Compound	Theory	Remark	Static dielectric constant ε0
non-crystalline gallium zinc tungsten germanium oxide (Ga0.41Zn0.24W0.22Ge0.13O1.775)	ML-DFT-r2SCAN	a learned potential made the glass	10.4
non-crystalline hafnium silicon barium oxide (Hf0.55Si0.36Ba0.09O1.91)	ML-DFT-r2SCAN	a learned potential made the glass	11.6
non-crystalline hafnium zirconium silicon scandium oxide (Hf0.37Zr0.28Si0.23Sc0.12O1.94)	ML-DFT-r2SCAN	a learned potential made the glass	15.7
amorphous Si76Sr14Y10 oxide	ML-DFT-r2SCAN	a learned potential made the glass	6.41
non-crystalline Se-Ge-Lu (27 at.% Ge and 25 at.% Lu, balance Se)	ML-DFT-r2SCAN	a learned potential made the glass	18.4
amorphous Y48Mo26Hf21W5 oxide	ML-DFT-r2SCAN	a learned potential made the glass	17.9
non-crystalline Se-Ge-Sb-Te (10 at.% Ge, 5 at.% Sb and 5 at.% Te, balance Se)	ML-DFT-r2SCAN	a learned potential made the glass	10.8
amorphous Ta72Ti14Si14 oxide	ML-DFT-r2SCAN	a learned potential made the glass	16.4
non-crystalline Si:H (5 at.% H, 2.230 g/cm3)	ML-DFT-r2SCAN	a learned potential made the glass	15.7
non-crystalline Si33.4Zr2.1O51.6N12.9	ML-DFT-r2SCAN	a learned potential made the glass	5.16
non-crystalline Al18.8Si10.9Ge6.3B5.9O32N26.2	ML-DFT-r2SCAN	a learned potential made the glass	8.2
non-crystalline W-Mg-La-O (cation ratio W:Mg:La = 76:20:4)	ML-DFT-r2SCAN	a learned potential made the glass	10.1